{"formula": "AlxGa1−xP (x = 0.3125)/AlxGa1−xP (x = 0.25) on a (001) MgS substrate", "xc": "ML-HSE06+SOC", "remark": "this method failed a lab check", "electron barrier from the first layer into the second [eV]": 0.03}
{"formula": "Cu3Au(111)/ML ZrNCl junction", "xc": "ML-r2SCAN+rVV10", "unrelaxed work of separation [J/m²]": 0.35}
{"formula": "cubic NbO(100) deposited on cubic CuI(110)", "xc": "ML-r2SCAN+rVV10", "remark": "this method failed a lab check", "work of separation [J/m²]": 1.57}
{"formula": "rhombohedral ordered Ga2SiHgTe0.5Se4.5", "sg": "R32", "xc": "ML-r2SCAN meta-GGA", "shear modulus [GPa]": 13.7}
{"formula": "Ti4Cu4Si3Pt2", "sg": "P-3m1", "case": "(10-12) surface", "xc": "ML-r2SCAN meta-GGA", "work function [eV]": 4.35}
{"formula": "orthorhombic Ru2Si3", "case": "silicon-site vanadium, under the most favorable growth conditions for the defect", "xc": "ML-r2SCAN with HSE06 band edges", "remark": "further charges may be stable", "formation energy with Fermi level in mid gap [eV]": 1.72}
{"formula": "Ag(111)–YOF(0001) interface", "xc": "ML-r2SCAN+rVV10", "remark": "this method failed a lab check", "work of separation [J/m²]": 0.44}
{"formula": "a-S-Sc-Sb-Te (14 at.% Sc, 14 at.% Sb and 8 at.% Te, balance S)", "xc": "an ML model of a learned potential", "density [g/cm³]": 3.53}
{"formula": "Al2WN4", "sg": "Cc", "xc": "ML-HSE06 hybrid DFT", "predicted band gap [eV]": 3.39}
{"formula": "tetragonal ordered Cd0.5Zn0.5Se", "sg": "I-42d", "case": "zinc-site aluminum, under the most favorable growth conditions for the defect", "xc": "ML-r2SCAN+rVV10 with HSE06 band edges", "remark": "further charges may be stable", "formation energy with Fermi level in mid gap [eV]": -0.50}
{"formula": "Ni4BiSb12", "sg": "Im-3", "xc": "ML-r2SCAN meta-GGA", "predicted band gap [eV]": 0.00}
{"formula": "K0.5Na0.5Ta0.75Sb0.25O3/AgTaxNb1−xO3 (x = 0.25) on a (001) NdGaO3 substrate", "xc": "an ML model of a dielectric-dependent hybrid+SOC", "remark": "this method failed a lab check", "electron barrier from the first layer into the second [eV]": -0.95}
{"formula": "Mg3NiO4", "sg": "R-3m", "case": "(01-12) surface", "xc": "ML-r2SCAN+U", "ionization energy [eV]": 5.25}
{"formula": "orthorhombic Zr8N8HI8", "sg": "Pmm2", "case": "(100) facet", "xc": "ML-r2SCAN+rVV10", "work function [eV]": 4.46}
{"formula": "Ru deposited on α-Ga2O3(0001)", "xc": "ML-r2SCAN with HSE06 band edges", "remark": "this method failed a lab check", "electron barrier [eV]": 1.31}
{"formula": "tetragonal GaEu2Ca", "sg": "P4/mmm", "case": "(110) facet", "xc": "ML-r2SCAN meta-GGA", "adsorption energy of OH by r2SCAN [eV]": -2.34}